ML estimates:

IrO2(100) [P42/mnm]/CuNbO3(021) [C2/m] Schottky contact; ML-r2SCAN+rVV10 with HSE06 band edges (remark: this method failed a lab check); barrier height ΦBn 1.15 eV
SiGe(110)–TiTe interface; ML-r2SCAN with HSE06 band edges (remark: this method failed a lab check); barrier height ΦBn 0.61 eV
Ba12Sr8CuAg3Ge16 (P-4m2, tetragonal); ML-r2SCAN; plasma frequency 1.52 eV
Al5Ni6Pb3O17 (Pm-3m, cubic); ML-r2SCAN; rigidity modulus 63 GPa
MgZn2N2 (P-3m1, trigonal), aluminum substitutional on magnesium (Al_Mg); ML-HSE06 (remark: further charges may be stable); (+1/0) CTL above the VBM 1.44 eV
amorphous La68Fe21Ta11 oxide; ML-r2SCAN+rVV10 (remark: a learned potential made the glass); Young's modulus (Y) 82 GPa
junction between InGaAs (6.25% In) and SiGe (84.375% Ge), coherently strained to (001)-oriented GaP; ML-HSE06 + SOC (remark: this method failed a lab check); band offset VBM(In0.0625Ga0.9375As) − VBM(Si0.15625Ge0.84375) -0.42 eV
CuAuVO5(001) slab (Cmme, orthorhombic); ML-r2SCAN+U; ionization potential (IP) 7.17 eV
manganese cordierite Mn2Al4Si5O18; ML-r2SCAN+U and HSE06; high-frequency dielectric constant ε∞ 2.38
KAu2As (I-42d, tetragonal); ML-r2SCAN; estimated energy band gap 0.58 eV
Zr (P6/mmm, hexagonal), isolated As impurity; ML-r2SCAN; solution energy relative to the elemental solute -1.54 eV
amorphous Sb89Y7Al4 oxynitride with 28% N; ML-r2SCAN (remark: a learned potential made the glass); estimated E_gap (incl. tail states) 2.08 eV